| crystal | space group | method | birefringence at long wavelengths |
|---|---|---|---|
| CaYGa3S7 | No. 4 | ML-r2SCAN shifted to the HSE06 gap | 0.054 |
| Li3Gd2(BO3)3 | No. 14 | ML-r2SCAN shifted to the HSE06 gap | 0.035 |
| Sc3In3(NO3)2F16 | P-1 | ML-r2SCAN shifted to the HSE06 gap | 0.097 |
| Y3NiAlO7 | No. 173 | ML-r2SCAN+U shifted to the HSE06 gap | 0.0211 |
| Pb3Po2I2 | No. 12 | ML-r2SCAN+rVV10 shifted to the HSE06 gap | 0.53 |
| LiZnGaF6 | No. 102 | ML-r2SCAN shifted to the HSE06 gap | 0.0171 |
| Na3Ba2WO6 | C2/m | ML-r2SCAN+U shifted to the HSE06 gap | 0.088 |
| NaV(HPO4)(PO4) | No. 7 | ML-r2SCAN+U shifted to the HSE06 gap | 0.100 |
| C5H5N3OS | No. 14 | ML-r2SCAN+rVV10 shifted to the HSE06 gap | 0.40 |
| FrSnCl3 | R3c | ML-r2SCAN+rVV10 shifted to the HSE06 gap | 0.0268 |
| Ga2GeTe6 | No. 15 | ML-r2SCAN+rVV10 shifted to the HSE06 gap | 0.57 |
| Fr2Cs6Tl4Pb3Cl18 | No. 15 | ML-r2SCAN+rVV10 shifted to the HSE06 gap | 0.0096 |
| Na2CaThSe4 | No. 10 | ML-r2SCAN+rVV10 shifted to the HSE06 gap | 0.125 |
| C14H14Cl2Sn | No. 15 | ML-r2SCAN+rVV10 shifted to the HSE06 gap | 0.129 |
| Hf2InAg3F15 | No. 1 | ML-r2SCAN shifted to the HSE06 gap | 0.67 |
| K3LaSi2O7 | P63/mmc | ML-r2SCAN shifted to the HSE06 gap | 0.0037 |
| Te8Mo2ClF | No. 146 | ML-r2SCAN+rVV10 shifted to the HSE06 gap | 0.54 |
| TlUBrCl4 | No. 12 | ML-r2SCAN+U shifted to the HSE06 gap | 0.067 |
| Ca3Nb2O8 | No. 12 | ML-r2SCAN+rVV10 shifted to the HSE06 gap | 0.050 |
| Pt12H12CuN2O7Mo | No. 2 | ML-r2SCAN+rVV10 shifted to the HSE06 gap | 0.196 |
| B10H20MnO12 | No. 2 | ML-r2SCAN+U+rVV10 shifted to the HSE06 gap | 0.082 |
| Ac3Lu5O12 | No. 166 | ML-r2SCAN shifted to the HSE06 gap | 0.0109 |
| ZnAgMn2O5 | No. 123 | ML-r2SCAN+U shifted to the HSE06 gap | 0.138 |
| Tl3BF6 | No. 14 | ML-r2SCAN+U shifted to the HSE06 gap | 0.0177 |
| Ho(CaH3ON)2(HCaO2)3 | No. 5 | ML-r2SCAN shifted to the HSE06 gap | 0.0143 |
| KNa2UI6 | No. 146 | ML-r2SCAN+U shifted to the HSE06 gap | 0.0041 |
| C28H16Si2FeN12 | No. 2 | ML-r2SCAN+rVV10 shifted to the HSE06 gap | 0.29 |
| CsPmGeSe4 | No. 5 | ML-r2SCAN+rVV10 shifted to the HSE06 gap | 0.141 |
| Cs3TcO5 | No. 152 | ML-r2SCAN shifted to the HSE06 gap | 0.033 |
| RbGa(SeO4)2 | No. 12 | ML-r2SCAN+U shifted to the HSE06 gap | 0.030 |
| GdMn2O5 | Pbam | ML-r2SCAN+U shifted to the HSE06 gap | 0.167 |
| Mg(BF4)F | No. 15 | ML-r2SCAN+U shifted to the HSE06 gap | 0.0103 |